compound & space group & system & method & remark & result \\
\hline
cobalt germanide Co$_7$Ge & C2/m & (30$\bar{2}$) facet & ML-r²SCAN & - & work function 4.85 eV \\
non-crystalline Y$_{22.6}$Hf$_{7.1}$Si$_{3.7}$Zr$_{3.7}$O$_{62.9}$ & - & - & ML-r²SCAN & a learned potential made the glass & static dielectric constant 18.0 \\
junction between NaTa$_x$Sb$_{1-x}$O$_3$ (x = 0.5) and PbHfO$_3$ grown on La$_{0.5}$Bi$_{0.5}$LuO$_3$(001) & - & - & an ML model of a dielectric-dependent hybrid + spin-orbit coupling & this method failed a lab check & electron barrier from the first layer into the second 0.04 eV \\
junction between In$_{0.5}$Al$_{0.375}$Ga$_{0.125}$P and In$_{0.125}$Ga$_{0.875}$As$_{0.75}$Sb$_{0.25}$ grown on InP(001) & - & - & ML-HSE06 + spin-orbit coupling & this method failed a lab check & electron barrier from the first layer into the second -0.45 eV \\
thorium zirconium oxide Th$_2$ZrO$_6$ & P$\bar{3}$m1 & (01$\bar{1}$1) facet & ML-r²SCAN & - & surface energy 0.92 J/m² \\
CuAu(101) on LaScO3(001) (orthorhombic perovskite structure) & - & - & ML-r2SCAN+rVV10 & this method failed a lab check & work of separation 1.11 J/m² \\
ZrCuGe2 & P4/nmm & - & ML-r²SCAN & - & shear modulus 77 GPa \\
intermetallic Cr$_2$RhPt$_9$ & P4/mmm & - & ML-r²SCAN & - & plasma frequency 4.74 eV \\
NaY(CO$_3$)F$_2$ & Pnma & - & ML-r²SCAN & - & electron effective mass 2.09 electron masses \\
orthorhombic CaBi$_4$Ti$_4$O$_{15}$ & - & - & ML-HSE06 & - & estimated band gap 3.88 eV \\
Al$_{0.6}$Ta$_{0.4}$O$_{1.9}$ on an InAs substrate & - & - & ML-r2SCAN with hybrid band edges & a learned potential made the glass; this method failed a lab check & electron barrier 3.23 eV \\
Y6VSe2S3 & C2/m & - & ML-HSE06 & - & estimated band gap 0.00 eV \\